Ca3TaO (calcium tantalum oxide) (space group P63/mmc), (11-20) slab by ML-DFT-r2SCAN -> surface energy 0.65 J m⁻²
AgAsCa2O6 (space group Cmc21) by ML-DFT-r2SCAN -> formation energy per atom -1.98 eV per atom
Ni2CuS3 (nickel copper sulfide) (space group Imm2) by ML-DFT-HSE06 -> predicted E_gap 0.00 eV
CePu4O10 (cerium plutonium oxide) (space group Pmn21) by ML-r²SCAN+U -> formation energy per atom -3.58 eV per atom
SnZr3Ti intermetallic (space group P2/m) by ML-DFT-r2SCAN -> ħω_p 2.07 eV
SrMn2O3 (space group P-3m1), neutral Mn vacancy, Mn-rich by ML-r²SCAN+U -> ΔE_f 2.78 eV
In2P4SiZn (space group Pc) by ML-r²SCAN+rVV10 (remark: without LO-TO splitting) -> highest phonon wavenumber at q = 0 (without LO–TO splitting) 460 cm-1
Ge6RuSi (space group P-6m2) by ML-r²SCAN, quasi-harmonic to first order -> mean linear thermal expansion coefficient at 300 K from r2SCAN 7.3 ×10⁻⁶ K⁻¹
Ra2ScUO6 (space group Fm-3m), (110) surface by an ML model of the study of adsorption in HSE06 (starting from r²SCAN's structures) -> CO adsorption energy (HSE06) -0.45 eV
W2As3 (space group C2/m), (11-1) surface by an ML model of the study of adsorption in HSE06 (starting from r²SCAN+rVV10's structures) -> H adsorption energy (HSE06) -0.27 eV
CaMgOsC2 (calcium magnesium osmium carbide) (space group Pnma) by ML-r²SCAN+rVV10 -> rigidity modulus 62 GPa
Na2Cd3GeTeO9 (space group Cm), O vacancy by ML-DD-RSH-CAM (remark: further charges may be stable) -> trap level E_t − E_v (+/0) 3.32 eV